ML estimates for possibly hypothetical materials

At the ML-r2SCAN level, the ScNiGa₂/GaP(001) interface shows an interfacial energy σ of 0.51 J m⁻². At the ML-r2SCAN level, the (001) surface plane of Zr₅TiC₆ (C2/m) shows a workfunction of 3.17 eV. According to ML-r2SCAN, the (010) surface plane of Ho₂CuB₈O₁₆ (Pbam) has an E_surf of 0.82 J m⁻². According to ML-r2SCAN+rVV10, Ge₂₆As₁₇Se₅₇ glass (remark: a learned potential made the glass) has a Young modulus of 18.2 GPa. At the ML-r2SCAN+rVV10 level, Fm-3m ThP(100) on F-43m BAs(110) (remark: this method failed a lab check) shows a W_sep of 1.35 J m⁻². According to ML-r2SCAN+rVV10 with HSE06 band edges, the Mo(110)/single-layer HfS₂ contact (remark: this method failed a lab check) has a Schottky barrier to the conduction band of 0.41 eV. According to ML-r2SCAN with HSE06's shift, 65.1TiO₂·16.3Al₂O₃·18.6MgO glass (remark: a learned potential made the glass; this method failed a lab check) has an estimated Tauc gap of 4.22 eV. According to ML-r2SCAN with HSE06's shift, amorphous Si50Ti46Zr4 oxide (remark: a learned potential made the glass; this method failed a lab check) has an estimated Tauc gap of 4.52 eV. According to ML-r2SCAN, K₄ReO₄ (C2/m) (remark: without LO-TO splitting) has a highest phonon wavenumber at q = 0 (without LO–TO splitting) of 815 1/cm. According to ML-r2SCAN, HfZr7Si4Ge4 (P21/m) has a plasma frequency ωp of 2.67 eV. At the ML-HSE06 + SOC level, the InGaAs (In content 62.5%)/Zn₀.₄₃₇₅Cd₀.₅₆₂₅S₀.₆₈₇₅Te₀.₃₁₂₅ heterojunction, coherently strained to (001)-oriented InP (remark: this method failed a lab check) shows a valence band step from Zn₀.₄₃₇₅Cd₀.₅₆₂₅S₀.₆₈₇₅Te₀.₃₁₂₅ to In₀.₆₂₅Ga₀.₃₇₅As of 0.54 eV. At the ML-r2SCAN+rVV10 with HSE06 band edges level, the MgF₂(110)/AlP(110) heterojunction shows a valence band step from AlP to MgF₂ of -5.83 eV. According to ML-r2SCAN with HSE06's shift, Ga₃₀Sc₁₀Te₆₀ glass (remark: a learned potential made the glass; this method failed a lab check) has an estimated Tauc gap of 1.06 eV. According to ML-r2SCAN+rVV10, a film of AlGaAs₂(100) [zincblende (110)] on NdNbO₄(010) (remark: this method failed a lab check) has a W_sep of 0.85 J m⁻². According to ML-r2SCAN with HSE06 band edges, the InP₃/3C-SiC(110) interface (remark: this method failed a lab check) has a Schottky barrier to the conduction band of 0.28 eV. At the ML-r2SCAN with HSE06 band edges level, interstitial oxygen (Oᵢ) in ScAsO₃ (R-3) (remark: further charges may be stable) shows a trap level Et − Ev (0/+1) of 0.61 eV. At the ML-r2SCAN+rVV10 level, a film of NiGe(001) on SrCaSi(100) (remark: this method failed a lab check) shows a W_sep of 1.69 J m⁻². According to ML-r2SCAN+rVV10 with HSE06 band edges, ThRh₃(111) deposited on Bi₄Te₃(10-14) (remark: this method failed a lab check) has a Schottky barrier to the conduction band of 0.04 eV. According to ML-HSE06, Sr₃BaGa₂O₉ (P2₁/c) has an estimated bandgap of 4.86 eV. According to ML-r2SCAN, Ti₈ON₃ (P2/m) has a plasma frequency ωp of 3.20 eV. According to ML-r2SCAN, the (221) surface plane of TcSn (Pm-3m) has a workfunction of 4.41 eV. According to ML-r2SCAN+rVV10, Fe(110) deposited on rhombohedral MoB2-structured MoB₂(01−12) (remark: this method failed a lab check) has a W_sep of 4.09 J m⁻². According to ML-r2SCAN+rVV10 with HSE06 band edges, Al₃Sc(111) deposited on orthorhombic perovskite-structured CaSnO₃(001) has a Schottky barrier to the conduction band of 0.19 eV. At the ML-r2SCAN level, Ac3EuSc4O12 (I-43m) shows an average linear thermal expansion coefficient at 300 K of 8.5 ×10⁻⁶ K⁻¹.